Approximate values from a learned model.

CaLa2Mg9 (Cmcm) by ML-DFT-r2SCAN => width of the hyperbolic region 0.000 eV
Rb2AgCeCl6 (Fm-3m) by ML-r2SCAN+U shifted to the HSE06 gap => Abbe number 52.6
Ge4O7 (P1) by ML-r2SCAN+U => ωLO,max at Γ 895 cm-1
Ca2La3Co2Ta2P2N7 (I4/mmm) by ML-DFT-r2SCAN => site magnetic moment (max.) 0.81 μB
TiTa2S (Cmcm) by ML-DFT-r2SCAN => average interband contribution to Im(ε) in the 800–2500 nm range 43.2
barium zinc fluoride (010)/magnesium stannide (111) interface by ML-r2SCAN+rVV10 => interface dipole Δ -0.70 eV
RuSbGe (P21/c) by ML-DFT-r2SCAN => estimated rate of change of the minimum vertical gap with the natural logarithm of volume -1.08 eV
BaSnB12 (Fm-3m) by ML-DFT-HSE06 => optical polarizability 22.5 Å³ per formula unit
Ba3Co9Ru4O29 (Immm) by ML-DFT-r2SCAN => Js 0.090 T
La3FeZnS7 (P63) by ML-DFT-r2SCAN => negative ratio of transverse to axial strain 0.292
Mg3Se2Te (Immm) by ML-DFT-r2SCAN => elastic stiffness C11 113 GPa
MnCuGe (C2) by ML-DFT-r2SCAN => interband ε2 at 1 eV 35.5